README: all listed values are machine-learned estimates of what the stated method would give and should not be cited as calculations or measurements. Some random noise has been added.

[ML-hybrid DFT (HSE06)] The pairing energy for neutral pair from neutral constituents (positive = bound) for a tantalum–sulfur defect pair (Ta_Si–S_Si) in zinc-blende Si₀.₅Ge₀.₅ (compositionally ordered alloy) is 1.0 eV.
If ML-hybrid DFT (HSE06) is used for a single Au interstitial bound to a vacant site bordered by three Bi in substitutional positions in Ge, the resulting interstitial trapping energy (energy before capture minus energy after, neutral charge states throughout) is 2.2 eV.
Note that the ML-hybrid DFT (HSE06) E_b (neutral pair from neutral constituents, > 0 is attractive) for the F–Ti complex (F_i–Ti_Si) in silicon-I is 1.28 eV.
Here the total cluster binding energy for a vacant site bordered by one B and two Ga in substitutional positions in Si (remark: all defects neutral) is given by ML-hybrid DFT (HSE06) as 3.2 eV.
ML-hybrid DFT (HSE06) puts the cluster binding energy (isolated neutral vacancy and dopants minus the neutral cluster) for the P2AsV cluster in diamond-cubic Ge at about 4.26 eV.
When a Cr dopant on a Ge site neighboring a Zn dopant on a Si site in zinc-blende Si₀.₅Ge₀.₅ (F4̄3m, #216, alloy with ordered site occupancy) is treated with ML-hybrid DFT (HSE06), the pairing energy (neutral defects, energy released on pairing) is 0.51 eV.
When a vanadium dopant on a Si site complexed with the W interstitial in zinc-blende SiGe (ordered alloy) is treated with ML-hybrid DFT (HSE06), the complex binding energy (neutral defects, positive = bound) is 1.8 eV.
For Sr on Ge's site next to interstitial W in zinc-blende SiGe (F-43m, an ordered alloy), the binding energy E_b (neutral defects, positive if bound) at the ML-hybrid DFT (HSE06) level of theory is 2.5 eV.
In the case of Ba on Si's site next to interstitial N in diamond cubic Si (Fd-3m), the binding energy Eb for neutral pair from neutral constituents (positive if bound) from ML-hybrid DFT (HSE06) is about 2.6 eV.
With exchange and correlation described by ML-hybrid DFT (HSE06), the binding energy (positive if they attract) (between neutral defects) for a defect pair of Sc replacing Si and C in an interstitial position in zincblende SiGe (long-range-ordered alloy) is 1.28 eV.
Modelling a vacancy whose nearest neighbours include three Sn and one Be in Ge with ML-hybrid DFT (HSE06), one finds that the total binding energy (fully separated minus clustered, neutral charge states throughout) is 2.7 eV.
The predicted binding energy (positive if they attract) (between neutral defects) for a substitutional B atom neighboring a substitutional Zr atom (B_{Ge}–Zr_{Ge}) in α-Ge, using ML-hybrid DFT (HSE06), is 0.90 eV.
Within ML-hybrid DFT (HSE06), the binding energy of the complex (neutral pair from neutral constituents, positive means attraction) for a defect pair of a Se atom occupying a Ge lattice site and a S atom occupying a Si lattice site in zinc-blende Si0.5Ge0.5 (chemically ordered alloy) comes to about 2.4 eV.
The ML-hybrid DFT (HSE06) data give the E$_{b}$ (neutral defects, positive if bound) for Y on a lattice site paired with H on a lattice site ($\mathrm{Y_{Ge}}$–$\mathrm{H_{Ge}}$) in α-germanium as 2.4 eV.
